Surrogate-model predictions for real and hypothetical materials

We ran ML-r²SCAN+rVV10 on Na9AcSi4S12 in C2, no. 5 (at 300 K) and found that its isotopically pure lattice thermal conductivity is 0.83 W/(m K).
We ran ML-r²SCAN+rVV10 on MgBe7S8 in C2, no. 5 and found that its mean lattice thermal conductivity with one isotope of each element at 300 K by the Boltzmann equation in r2SCAN is 36 W/(m K).
When Al2AsPO8 in Pca2_1, no. 29 (at 300 K) is calculated with ML-r2SCAN meta-GGA, the isotopically pure lattice thermal conductivity is 6.5 W/(m K).
We ran ML-r²SCAN+U on GaHfMo3O8 in P6_3mc, no. 186 (at 300 K) and found that its isotopically pure lattice thermal conductivity is 15.7 W/(m K).